# ML estimates for real and hypothetical materials (not simulated directly)

[ML-r²SCAN] HgZnSi2P4 (space group P21212), temperature: 300: mean lattice thermal conductivity with one isotope of each element at 300 K by the Boltzmann equation in r2SCAN = 6.7 W/(m K)
[ML-r²SCAN+rVV10] ordered Mg0.25Hg0.5Cd0.25Se (space group No. 5): mean lattice thermal conductivity with one isotope of each element at 300 K by the Boltzmann equation in r2SCAN = 0.56 W/(m K)
[ML-r²SCAN+rVV10] Cd3BeSe4 (space group No. 215), evaluated at temperature T = 300 K: isotopically pure lattice thermal conductivity = 5.1 W/(m K)
[ML-r²SCAN] CdRb2SiTe2Se2 (space group No. 42), temperature: 300: mean lattice thermal conductivity with one isotope of each element at 300 K by the Boltzmann equation in r2SCAN = 0.54 W/(m K)